Estimates only: a machine-learned model predicted what each named method would give, and no value below is a calculation or measurement. Some random noise has been added.

Note on the F–Be complex (Fᵢ–Be_Ga) in alpha-gallium nitride: binding energy (energy cost of separating the pair) for neutral pair from neutral constituents with ML-predicted hybrid DFT (HSE06) is 1.5 eV.
[ML-predicted hybrid DFT (HSE06)] The pairing energy (neutral defects, positive means attraction) for a Pd_Si-Au_i pair in tetragonal HfSiO4 (hafnium silicate) (I41/amd) is 3.29 eV.
As for a Sc-on-Sn substitution paired with a Nb interstitial in α-tin monoxide (P4/nmm), the binding energy of the complex (neutral pair from neutral constituents, > 0 is attractive) with ML-predicted hybrid DFT (HSE06) comes out at about 0.4 eV.
When Ca on Cd's site next to interstitial Ti in zinc-blende CdTe (F-43m) is treated with ML-predicted hybrid DFT (HSE06), the binding energy (positive if they attract) (between neutral defects) is about 0.86 eV.
With the ML-predicted hybrid DFT (HSE06) functional, the neutral-pair binding energy (positive when the pair is more stable than its separate neutral parts) for one Sb atom in place of a host Se atom directly beside P at a site normally held by Se in single-layer MoSe2 works out to about 0.8 eV.
The ML-predicted hybrid DFT (HSE06) prediction for the pairing energy (isolated defects minus complex) for neutral pair from neutral constituents of an O vacancy paired with Sc in an interstitial position in beta-gallium oxide is 1.04 eV.
